MnNiP2 [Pnma]
functional: ML-r2SCAN
interband ε2 (1.5 eV): 25.0

tetragonal strontium copper tellurate [I4/mmm, tetragonal]
functional: ML-r2SCAN
vibrational free energy (600 K): -73 meV/atom

orthorhombic Be3S4(SH)2 [Pnma, orthorhombic]
functional: ML-r²SCAN+U
net moment: 0.000 μB per atom

monoclinic Pd8CuAu2 [C2/m, monoclinic]
functional: ML-r2SCAN
resistivity times mean free path along worst axis: 11.7 ×10⁻¹⁶ Ω m²